Predictions of a model fitted to DFT for real and hypothetical materials (not simulated directly):

With ML-DFT (r2SCAN), we obtain for Fe2Cu4Si in P3 a formation energy of -0.03 eV per atom. Calculations on La5Nb4I in I4/m, #87 with ML-r2SCAN+rVV10 yield a formation energy of -0.10 eV per atom.